Estimates, from a fitted model

Columns: ML-estimated Debye temperature Θ_D [kelvin]; ML-estimated thermal conductivity [W/(m K)]; ML-estimated compression modulus [GPa]; ML-estimated formation enthalpy [eV/atom]; ML-estimated modulus of rigidity [GPa]
CsRh2In9 intermetallic: 190 25.1 53 -0.31 25.9
BaAs3Ni5: 310 11.4 109 -0.55 49.1
BaCu2SnTe2Se2: 200 0.77 38.9 -0.74 18.5
Si3GeMo4: 510 14.0 217 -0.37 119
GdMn2Bi2Se2O4: 240 1.59 68 -1.72 37.4
K0.2Mg0.2Ca0.2Ni0.192Zn0.008Co0.2O: 450 3.21 108 -2.12 55
Sm2Hf2O7: 460 1.96 175 -3.84 94
LaIrSi2.97Ge0.03: 380 20.8 127 -0.84 69
thallium bromide (TlBr3): 100 0.433 12.7 -0.58 5.7
GeAs3Ni4: 330 19.5 138 -0.34 53
ytterbium nickel germanide (YbNiGe): 250 13.2 101 -0.72 42.9
Ge2W2O7: 420 6.2 122 -1.84 68
CsYbCdCuBi2: 130 0.90 28.0 -0.50 14.8
YbAl8Rh2: 420 19.5 113 -0.64 69
Ni1.17Te0.83TiGa: 330 4.48 108 -0.63 51
zinc iron nitride (Zn2Fe5N3): 420 9.9 157 -0.15 76
Na2PtSe2 (space group Cmc21): 190 1.29 35.8 -0.88 13.7
barium palladium fluoride (Ba3Pd2F14): 260 1.32 44.3 -2.80 20.8
titanium iridium fluoride (Ti0.0465Ir0.8835F2): 230 4.02 83 -1.43 27.5
aluminum cobalt nickel arsenide (Al1.01Co0.495Ni0.396As0.099): 530 32.8 158 -0.57 90
MgMn4SiGe3: 430 3.69 105 -0.21 66
lithium gallium sulfide (Li3GaS3): 390 3.78 40.1 -1.35 22.9
Yb17Al8Cr17Fe17Cu8Ni33: 300 9.0 117 -0.22 53
TiScV: 330 13.2 87 -0.03 33.7